1. Dy<sub>5</sub>Sc<sub>5</sub>Se<sub>6</sub>S<sub>9</sub> (Fm-3m, #225), calculated at 300 K: ML-r2SCAN isotopically pure lattice thermal conductivity 2.0 W/(m K)
2. amorphous Ga-Ge-Se (29 at.% Ge and 27 at.% Se, balance Ga): ML-r2SCAN+rVV10 (remark: a learned potential made the glass) density 5.1 g/cm³